## Cu3Au(111) on CaMoO4(001) (scheelite structure)
ML-r²SCAN+rVV10 results
remark: this method failed a lab check
work of separation: 0.5 J m-2

## SnPHO3 bilayer
ML-r²SCAN+rVV10 results
remark: this method failed a lab check
work of separation: 0.32 J m-2

## P6_3/m Si3N4(0001) deposited on C2/c LuNbO4(110)
ML-r²SCAN+rVV10 with HSE06 band edges results
VBM of Si3N4 relative to LuNbO4: 2.5 eV

## RhZnZr (space group Cmcm, #63)
ML-r²SCAN results
estimated Eg: 0.0 eV

## Ag2SbAsO6 (space group Imma)
ML-HSE06 results
optical permittivity ε_opt: 4.3

## Br3CaCdCl3Pb (space group Pnnm, #58)
ML-r²SCAN+rVV10 results
estimated Eg: 3.7 eV

## As2Cs2Lu2O (space group C2/m, #12)
ML-r²SCAN+rVV10 results
B0: 33 GPa

## Ca3Ni2As4Ru4Pt4 (space group P-6m2)
ML-r²SCAN results
E_form: -0.6 eV atom⁻¹